These calculated values have been blurred a little, so none is exact

Crystal; Symmetry; System; Method; Remark; Result
AlN; -; complex of a Ca atom occupying an Al lattice site and a B atom occupying an Al lattice site; approximate hybrid DFT (HSE06); -; (0/1-) acceptor level above the valence band 1.69 eV
rhombohedral AlLaO3; No. 167; complex of an O monovacancy and a Ca atom occupying a La lattice site; approximate hybrid DFT (HSE06); -; (2+/1+) double donor level above the valence band 0.96 eV
monoclinic HfO2; -; complex of an Y atom occupying a Hf lattice site and an Y atom occupying a Hf lattice site; approximate hybrid DFT (HSE06); the host may rearrange around Y_Hf–Y_Hf(+1); (1+/0) donor level above the valence band 0.42 eV
C-type Sc2O3; -; complex of a Si atom occupying a Sc lattice site and a N atom occupying an O lattice site; approximate hybrid DFT (HSE06); -; (0/2-) transition level above the valence band 4.76 eV
baddeleyite (ZrO2); -; complex of a Sr atom occupying a Zr lattice site and a N atom occupying an O lattice site; approximate hybrid DFT (HSE06); "N_O–Sr_Zr(0) has rearranged away from the named sites; the host may rearrange around N_O–Sr_Zr(0)"; (0/1-) acceptor level above the valence band 2.27 eV
hexagonal La2O3; -; complex of an O self-interstitial and an O self-interstitial; approximate hybrid DFT (HSE06); -; (2-/4-) transition level above the valence band 1.93 eV
diamond cubic Si; Fd-3m; interstitial Cu; approximate hybrid DFT (HSE06); -; (1+/0) donor level above the valence band 1.16 eV